Estimated by a model fitted to DFT

Task: estimate the surrogate r²SCAN+rVV10 result for tetragonal Ba3SiO5(001) with a fcc Co(110) overlayer (remark: this method failed a lab check: work of separation).
Answer: ideal work of separation 1.32 J m-2

Q: What does surrogate r²SCAN+rVV10 give for cubic SrN2O6(100) with a cubic RbBr(100) overlayer?
A: The ideal work of separation is 0.2 J m-2.